Calculated results with some random noise added

We ran approximate HSE06 on the Hf_Al–V_O complex in theta-alumina and found that its (−/0) CTL above the VBM is 6.07 eV.